Note: every value here is a machine-learned estimate of the named method's result; none was calculated or measured. Some random noise has been added.

If surrogate HSE06 is used for Co at an interstitial site directly beside substitutional P on the Zn site in wurtzite ZnO, the resulting binding energy (drop in energy from two distant neutral defects to one neutral pair) is about 1.7 eV.
The surrogate r2SCAN result for the relaxed separation work of Ru(0001) on Pd2Si(11-21) (Fe2P structure) with O at an areal density of 7.5 nm^-2 trapped beneath the film (remark: not checked against measurements) is 1.46 J/m².
Within the surrogate r2SCAN approximation, the energy of segregation (dopant at the optimal interface site minus dopant in the semiconductor) for interstitial Au in the interfacial region of Pt/SiGe(110) (remark: an idealized interface) takes the value about -2.7 eV.
Density functional theory with surrogate r2SCAN puts the dopant segregation energy (best interface site relative to the semiconductor interior, negative if the interface is preferred) for substitutional Ga at the interface of NbSi2 on Ge(110) (remark: an idealized interface) at about -0.2 eV.
Our surrogate r2SCAN estimate of the separation energy per unit area (after relaxation, impurity kept on the side that minimizes the energy) for TaN-ended ε-Fe2N-type Ta2N(10-11) covered first with 1.1e15 H atoms per square centimetre and then with Mo(110) (remark: not checked against measurements) is 2.1 J/m2.
Next is the Zn-on-Al substitution adjacent to one Ta atom in an interstitial position in AlN, where surrogate HSE06 puts the binding energy (energy released when two neutral defects form a neutral pair) at 5.6 eV.
For TiN(001) on SrF2(110) (fluorite structure) with 0.28 ML of Al between them (remark: this method failed a lab check: a work of adhesion's change between two substrates), the relaxed separation work (lower of the values for leaving the impurity on the film or on the substrate) at the surrogate r2SCAN+rVV10 level of theory is 0.59 J/m2.
The film-substrate work of separation (including relaxation, with the impurity remaining on the surface where it is more stable) that surrogate r2SCAN+rVV10 assigns to a layer of Zr(0001) on a substrate of bixbyite-type Sc2O3(110) with a sheet density of 2.2e14 B atoms per cm² sandwiched between them (remark: this method failed a lab check: a work of adhesion's change between two substrates) is about 2.0 J/m².
Estimated defect-pair binding energy for Si with an interstitial Zn atom sitting right next to substitutional Ag (remark: all defects neutral) (surrogate HSE06): 2.0 eV.
For the Hf_i defect with the Bi_Sn substitutional defect as its nearest neighbour in litharge-type SnO, the binding energy (cost of moving the two defects far apart, all species neutral) expected from surrogate HSE06 is 1.30 eV.
Turning to a defect pair in hexagonal La2O3 with one Ni atom in an interstitial position next to one Se atom in place of a host O atom (remark: all defects neutral), the surrogate HSE06 defect-pair binding energy amounts to 0.19 eV.
The surrogate HSE06 number for the cumulative binding energy of the dopant-decorated vacancy GeZn3V in Si (remark: all defects neutral) is 6.3 eV.
Q: What is the surrogate r2SCAN relaxed work of separation (impurity left on the energetically preferred surface) for the Ni(001)/β-NaFeO2-type LiGaO2(010) interface with 1.3e15 N atoms per square centimetre (remark: not checked against measurements)? A: 0.4 J/m².
Next is interstitial Pd paired with N at an interstitial site at nearest-neighbour distance in zinc-blende ZnS, where surrogate HSE06 puts the neutral-pair binding energy (positive when the pair is more stable than its separate neutral parts) at 2.8 eV.
